| Crystal | Space group | Case | Method | Remark | Result |
|---|---|---|---|---|---|
| Sr0.5Pb0.5TiO3–BaTiO3 heterointerface (substrate: PrScO3(001)) | - | - | an ML model of a dielectric-dependent hybrid with spin–orbit coupling | this method failed a lab check | conduction band offset E_c(BaTiO3) − E_c(Sr0.5Pb0.5TiO3) -0.14 eV |
| Mn-doped Ni at 800 K | - | - | ML-r2SCAN meta-GGA | - | grain-boundary segregation free energy ΔG_seg -0.21 eV |
| AgZnNiF6 | C2/c | (110) surface, from the bulk band edges | ML-HSE06 hybrid DFT | - | ionization potential (IP) 8.45 eV |
| orthorhombic CrTi2N3 | Cmcm | (110)-oriented surface | ML-r2SCAN meta-GGA | - | surface energy σ 1.75 J/m^2 |
| cubic MgO(100) contacted by orthorhombic ZrGe(010) | - | - | ML-r²SCAN+rVV10 with HSE06 band edges | this method failed a lab check | n-type barrier height 2.79 eV |
| a-Nb2O5-Sc2O3 (36 mol% Sc2O3, balance Nb2O5) | - | - | ML-r²SCAN+rVV10 | a learned potential made the glass | ΔE_f -3.16 eV/atom |
| trigonal Ba7Mg2Sb2Te6 | P-3m1 | (10-11)-oriented surface | ML-r²SCAN+rVV10 | - | ionization potential (IP) 3.85 eV |
| 4H-SiC channel with an a-Pr0.7Ti0.3O1.41N0.16 dielectric | - | - | ML-r²SCAN with hybrid band edges | a learned potential made the glass; this method failed a lab check; 4f levels left out | conduction band offset E_c(Pr0.7Ti0.3O1.41N0.16) − E_c(4H-SiC) 0.05 eV |